| formula | symmetry | case | method | result |
|---|---|---|---|---|
| Ta$_{2}$Pd$_{4}$SbGe | No. 164 | (01-12) surface plane | an ML model of the study of adsorption in HSE06 (starting from r2SCAN's structures) | DFT-HSE06 adsorption energy of atomic hydrogen -0.65 eV |
| Pt2TiGe | Fm-3m | (110) surface | ML-RPBE | E$_{ads}$(O) from RPBE -1.00 eV |
| Zn$_{2}$Ni$_{3}$Ge | No. 166 | (0001) surface plane | ML-r2SCAN meta-GGA | ΔE_O* (r2SCAN) 0.26 eV |
| AlCu5Be2 | Cmmm | (110) surface | ML-RPBE | E$_{ads}$(O) from RPBE -0.78 eV |
| RbZn$_{2}$NbMoO$_{8}$ | No. 14 | (20-1) surface plane | an ML model of the study of adsorption in HSE06 (starting from r2SCAN's structures) | HSE06 adsorption energy of H$_{2}$O -0.74 eV |
| CuAg$_{5}$ | No. 189 | (11-21) surface plane | an ML model of the study of adsorption in HSE06 (starting from r2SCAN's structures) | HSE06 adsorption energy of CO -0.56 eV |
| CoNi | No. 123 | (101) surface plane | ML-RPBE | *CO adsorption energy ΔE from RPBE -1.37 eV |
| Th$_{3}$ZrO$_{8}$ | No. 221 | (110) surface plane | an ML model of the study of adsorption in HSE06 (starting from r2SCAN's structures) | DFT-HSE06 adsorption energy of atomic fluorine 0.99 eV |
| Ga$_{3}$Cu$_{4}$Ge | No. 99 | (100) surface plane | an ML model of the study of adsorption in HSE06 (starting from r2SCAN's structures) | DFT-HSE06 adsorption energy of atomic nitrogen 0.93 eV |
| Fr$_{3}$LaNb$_{2}$O$_{8}$ | No. 164 | (10-10) surface plane | ML-r2SCAN meta-GGA | ΔE_H* (r2SCAN) 0.92 eV |
| Ta$_{3}$Pd$_{3}$WSe$_{6}$S$_{8}$ | No. 147 | (0001) surface plane | ML-r2SCAN meta-GGA | CH$_{3}$ adsorption energy using the regularized-restored SCAN (r²SCAN) functional 0.58 eV |
| MoRu$_{4}$Ga$_{3}$ | No. 229 | (211) surface plane | an ML model of the study of adsorption in HSE06 (starting from r2SCAN's structures) | DFT-HSE06 adsorption energy of atomic sulfur -2.30 eV |
| GaAgSeS | No. 156 | (11-20) surface plane | an ML model of the study of adsorption in HSE06+D4 (starting from r2SCAN's structures) | energy of adsorption of N$_{2}$ from the D4-corrected HSE06 hybrid functional 1.99 eV |
| Rb$_{2}$K$_{2}$ZnP$_{2}$ | No. 166 | (10-17) surface plane | ML-RPBE | E$_{ads}$(N) from RPBE 1.12 eV |
| MgRu$_{2}$O$_{5}$ | No. 44 | (100) surface plane | ML-RPBE | E$_{ads}$(H) from RPBE -0.87 eV |
| Ta10Nb5In3C11 | P2 | (011) surface | ML-RPBE | E$_{ads}$(N) from RPBE -1.31 eV |
| CaTi12C8Se8 | P3m1 | (0001) surface | an ML model of the study of adsorption in HSE06+D4 (starting from r2SCAN's structures) | O* adsorption energy ΔE$_{ads}$ (hybrid DFT, HSE06+D4) 1.55 eV |
| GeSi$_{2}$H | No. 164 | (0001) surface plane | ML-r2SCAN meta-GGA | OH adsorption energy using the regularized-restored SCAN (r²SCAN) functional 1.31 eV |
| Sc2Au4Cu3 | C2/m | (001) surface | an ML model of the study of adsorption in HSE06+D4 (starting from r2SCAN's structures) | energy of adsorption of CO from the D4-corrected HSE06 hybrid functional -1.05 eV |
| Hf2ZrB6 | P6/mmm | (0001) surface | ML-RPBE | E$_{ads}$(H) from RPBE -1.13 eV |
| Rh$_{5}$Au | No. 65 | (131) surface plane | ML-RPBE | E$_{ads}$(N) from RPBE -0.23 eV |
| SrNiZr2N4 | Cmcm | (130) surface | an ML model of the study of adsorption in HSE06+D4 (starting from r2SCAN's structures) | H* adsorption energy ΔE$_{ads}$ (hybrid DFT, HSE06+D4) -0.92 eV |
| Sr4Hf4ZrPt4Rh7 | Pnc2 | (110) surface | ML-RPBE | E$_{ads}$(C) from RPBE 2.31 eV |
| CoIr$_{2}$Sc$_{3}$ | No. 194 | (11-20) surface plane | an ML model of the study of adsorption in HSE06+D4 (starting from r2SCAN+rVV10's structures) | C* adsorption energy ΔE$_{ads}$ (hybrid DFT, HSE06+D4) 1.42 eV |
| ErOsB$_{4}$ | No. 55 | (311) surface plane | an ML model of the study of adsorption in HSE06+D4 (starting from r2SCAN's structures) | H* adsorption energy ΔE$_{ads}$ (hybrid DFT, HSE06+D4) -1.39 eV |
| Sn2Te5 | C2/m | (11-2) surface | an ML model of the study of adsorption in HSE06 (starting from r2SCAN+rVV10's structures) | DFT-HSE06 adsorption energy of atomic hydrogen 0.65 eV |
| In6Si3C7 | Fd-3m | (100) surface | ML-RPBE | E$_{ads}$(N) from RPBE 0.35 eV |
| ThCrBiP4 | P21/c | (001) surface | ML-RPBE | E$_{ads}$(C) from RPBE 3.24 eV |
| Ti$_{3}$Cu$_{4}$Ga$_{4}$ | No. 71 | (103) surface plane | an ML model of the study of adsorption in HSE06 (starting from r2SCAN's structures) | HSE06 adsorption energy of OH -1.45 eV |
| ZrGe | No. 62 | (210) surface plane | ML-BEEF-vdW, on RPBE's structures | BEEF-vdW oxygen adsorption energy E$_{ads}$ -1.09 eV |
| Sr$_{2}$CrGa | No. 225 | (311) surface plane | an ML model of the study of adsorption in HSE06+D4 (starting from r2SCAN's structures) | O* adsorption energy ΔE$_{ads}$ (hybrid DFT, HSE06+D4) -2.25 eV |
| (0 1 3) PrCo₂In surface | Pmma | - | ML-r2SCAN meta-GGA | ΔE_F* (r2SCAN) -2.28 eV |